# Neural-network predictions for materials that may not exist (not first-principles results)

Formula	Symmetry	Case	Theory	Remark	Result
InMn₃C	Pm-3m, #221	(111)-oriented surface	ML-r2SCAN meta-GGA	-	work function 4.58 eV
TiZn2O4	C2/m	-	ML-r2SCAN+rVV10	-	predicted band gap 2.40 eV
interface of Cd₀.₁₂₅Mg₀.₈₇₅S with Si₀.₆₈₇₅Ge₀.₂₈₁₂₅Sn₀.₀₃₁₂₅ grown on GaAs₀.₈₁₂₅P₀.₁₈₇₅(001)	-	-	ML-HSE06 with spin–orbit coupling	this method failed a lab check	electron barrier from the first layer into the second -0.43 eV
CsScTe2	P63/mmc	-	ML-r2SCAN and r2SCAN+rVV10	-	static dielectric constant 13.3